{"compound": "rhombohedral P3 S1 Sn4 Tb8", "space_group": "R-3m, no. 166", "method": "ML-r2SCAN+rVV10", "ħω_p (intraband, unscreened) [eV]": 2.85}
{"compound": "monoclinic Ca3 In1 Na3 P4", "space_group": "C2, no. 5", "method": "ML-r2SCAN", "frequency of the strongest IR mode [cm^-1]": 237}